Surrogate-model predictions for materials that may not exist.

ML-r2SCAN gives ScHfSb (I4/mmm) a ρ of 8.5 g/cm³.
ML-r2SCAN predicts that orthorhombic SnNiGe (Cmce) has a ρ of 8.1 g/cm³.
ML-r2SCAN predicts that hexagonal BiPd$_6$P$_2$ (P-62m) has a ρ of 11 g/cm³.
ML-r2SCAN predicts that trigonal AuPdIr$_2$Ni$_2$ (P3m1) has a ρ of 16 g/cm³.